Values estimated by a neural network for real and hypothetical materials.

ML-r2SCAN and r2SCAN+rVV10 run on RbBS3 [P21/c] finished: static dielectric constant ε0 = 6.8